Approximate values from a learned model for possibly hypothetical materials (not simulated directly).

[ML-DFT (r2SCAN)] fluorcaphite (SrCa4(PO4)3F): mean κ_lat at 300 K with no phonon–isotope scattering (r2SCAN phonon BTE) = 1.42 W/mK
[ML-DFT (r2SCAN)] Tl2YSc5O10 (Pm, no. 6): mean κ_lat at 300 K with no phonon–isotope scattering (r2SCAN phonon BTE) = 2.70 W/mK
[ML-DFT (r2SCAN)] LiCaSb (Pnma), at 300 K: isotopically pure lattice thermal conductivity = 4.1 W/mK
[ML-r²SCAN+U] CrLaF6 (R-3, no. 148), evaluated at temperature T = 300 K: isotopically pure lattice thermal conductivity = 1.96 W/mK
[ML-r²SCAN+U+rVV10] Ba15WS12O6 (R-3m, no. 166), evaluated at temperature T = 300 K: isotopically pure lattice thermal conductivity = 1.76 W/mK
[ML-r²SCAN+rVV10] Rb2Mn3S4 (Ibam, no. 72), evaluated at temperature T = 300 K: isotopically pure lattice thermal conductivity = 1.94 W/mK
[ML-r²SCAN+rVV10] BaCaS2 (P4/nmm, no. 129), evaluated at temperature T = 300 K: isotopically pure lattice thermal conductivity = 4.9 W/mK
[ML-DFT (r2SCAN)] ZnNiGeO4 (P4122, no. 91), evaluated at temperature T = 300 K: isotopically pure lattice thermal conductivity = 21.6 W/mK
[ML-DFT (r2SCAN)] KBaSmWO6 (F-43m), temperature: 300: mean κ_lat at 300 K with no phonon–isotope scattering (r2SCAN phonon BTE) = 2.33 W/mK
[ML-r²SCAN+rVV10] Ag2YAlSe4 (Pnma), at 300 K: isotopically pure lattice thermal conductivity = 0.45 W/mK
[ML-DFT (r2SCAN)] K2GaAlS4 (I-4, no. 82): mean κ_lat at 300 K with no phonon–isotope scattering (r2SCAN phonon BTE) = 1.07 W/mK
[ML-DFT (r2SCAN)] MgSO4 (Cmmm), at 300 K: isotopically pure lattice thermal conductivity = 22.7 W/mK